Estimates for ideal, clean interfaces

ML-predicted r²SCAN+rVV10 run on film of tetragonal CoPt(100) on rhombohedral NiTiO3(0001) (remark: this method failed a lab check: work of separation) finished: work of separation W_sep = 1.48 J/m2
ML-predicted r²SCAN+rVV10 run on film of fcc Pt(100) on rhombohedral MoS2(0001) (remark: this method failed a lab check: work of separation) finished: work of separation W_sep = 1.72 J/m2
ML-predicted r²SCAN+rVV10 run on film of cubic YSb(100) on tetragonal SnO2(100) (remark: this method failed a lab check: work of separation) finished: work of separation W_sep = 1.01 J/m2
ML-predicted r²SCAN+rVV10 run on film of β-WP2(010) on tetragonal ZnF2(110) (remark: this method failed a lab check: work of separation) finished: work of separation W_sep = 0.34 J/m2
ML-predicted r²SCAN+rVV10 run on film of L12 NbIr3(111) on trigonal HfTe2(0001) finished: work of separation W_sep = 1.17 J/m2
ML-predicted r²SCAN+rVV10 run on film of A15 Nb3Au(100) on α-Pt2Si(101) finished: work of separation W_sep = 3.87 J/m2
ML-predicted r²SCAN+rVV10 run on Zr(0001) on HfN(110) (rock salt structure) (remark: this method has passed no lab check, and failed one on pairs that react) finished: work of separation W_sep = 4.1 J/m2
ML-predicted r²SCAN+rVV10 run on film of RuAl(110) on C49-structured HfSi2(101) (remark: this method has passed no lab check, and failed one on pairs that react) finished: work of separation W_sep = 3.61 J/m2
ML-predicted r²SCAN+rVV10 run on film of hexagonal PtSn(10-10) on trigonal TiSe2(0001) finished: work of separation W_sep = 0.61 J/m2
ML-predicted r²SCAN+rVV10 run on film of B2 HoRh(100) on tetragonal Ba2SnO4(001) (remark: this method failed a lab check: work of separation) finished: work of separation W_sep = 1.21 J/m2
ML-predicted r²SCAN+rVV10 run on film of cubic Pd3Sn(111) on orthorhombic RuGa2(010) (remark: this method failed a lab check: work of separation) finished: work of separation W_sep = 3 J/m2
ML-predicted r²SCAN+rVV10 run on film of orthorhombic BaZnOS(110) on cubic Tl2PtCl6(111) finished: work of separation W_sep = 0.61 J/m2
ML-predicted r²SCAN+rVV10 run on film of orthorhombic ZrPtGe(100) on hexagonal Hf5Ge3(10-10) finished: work of separation W_sep = 3.59 J/m2
ML-predicted r²SCAN+rVV10 run on film of rhombohedral PdCoO2(0001) on orthorhombic YSi(010) finished: work of separation W_sep = 4.59 J/m2
ML-predicted r²SCAN+rVV10 run on film of rock-salt ThP(100) on orthorhombic Ta5B6(111) finished: work of separation W_sep = 2.6 J/m2
ML-predicted r²SCAN+rVV10 run on Cd(0001) on Ta2Si(112) (CuAl2 structure) (remark: this method has passed no lab check, and failed one on pairs that react) finished: work of separation W_sep = 2.06 J/m2
ML-predicted r²SCAN+rVV10 run on film of pyrite-type PdSb2(110) on trigonal Tm2O2S(0001) (remark: this method failed a lab check: work of separation) finished: work of separation W_sep = 0.83 J/m2
ML-predicted r²SCAN+rVV10 run on film of cubic GaAs(111)A on orthorhombic AgCuS(001) finished: work of separation W_sep = 1.72 J/m2
ML-predicted r²SCAN+rVV10 run on Pm-3m ScPd3(100) on Im-3m Ta(111) finished: work of separation W_sep = 4.12 J/m2
ML-predicted r²SCAN+rVV10 run on Pmc21 AlGaN2(100) [wurtzite (11-20)] on Pm-3m K3AuO(110) finished: work of separation W_sep = 0.89 J/m2
ML-predicted r²SCAN+rVV10 run on film of cubic HfRu(110) on half-Heusler YPtSb(110) (remark: this method failed a lab check: work of separation) finished: work of separation W_sep = 3.47 J/m2
ML-predicted r²SCAN+rVV10 run on film of L21 Co2FeAl(110) on cubic K2PtCl6(110) (remark: this method failed a lab check: work of separation) finished: work of separation W_sep = 1.13 J/m2
ML-predicted r²SCAN+rVV10 run on film of trigonal Ge2Sb2Te5(0001) on rhombohedral YOF(0001) finished: work of separation W_sep = 0.25 J/m2
ML-predicted r²SCAN+rVV10 run on film of orthorhombic Ni2Ge(100) on tetragonal Hf3Te2(001) finished: work of separation W_sep = 1.05 J/m2
ML-predicted r²SCAN+rVV10 run on P42/mnm CoF2(101) on I-42d AgInSe2(110) finished: work of separation W_sep = 0.48 J/m2
ML-predicted r²SCAN+rVV10 run on film of hexagonal WN(10-12) on tetragonal Ca2ZnN2(001) (remark: this method failed a lab check: work of separation) finished: work of separation W_sep = 2.84 J/m2
ML-predicted r²SCAN+rVV10 run on R-3c Ga2O3(01-12) on P42/mbc SeO2(100) finished: work of separation W_sep = 0.53 J/m2
ML-predicted r²SCAN+rVV10 run on TiN(001) on ZrC(001) (rock salt structure) (remark: this method has passed no lab check, and failed one on pairs that react) finished: work of separation W_sep = 1.44 J/m2
ML-predicted r²SCAN+rVV10 run on film of rhombohedral Bi(0001) on CrB-type TaB(001) finished: work of separation W_sep = 1.66 J/m2
ML-predicted r²SCAN+rVV10 run on film of CuZn(110) on rock salt-structured KBr(001) (remark: this method failed a lab check: a work of adhesion's change between two substrates) finished: work of separation W_sep = 0.36 J/m2
ML-predicted r²SCAN+rVV10 run on film of tetragonal CuGaSe2(110) on tetragonal HgCdTe2(100) [zincblende (110)] finished: work of separation W_sep = 0.27 J/m2
ML-predicted r²SCAN+rVV10 run on film of cubic TmMg(100) on cubic TaN(100) finished: work of separation W_sep = 2.53 J/m2